Surrogate-model predictions

crystal  method  remark  interface separation energy [J m-2]
Fm-3m Pt(111) on R3m Ga3PO7(11-20)  ML-estimated r²SCAN+rVV10  this method failed a lab check: work of separation  1.87
P63/mmc V2GaC(0001) on Pm-3n Mo3Ga(100)  ML-estimated r²SCAN+rVV10  -  5.16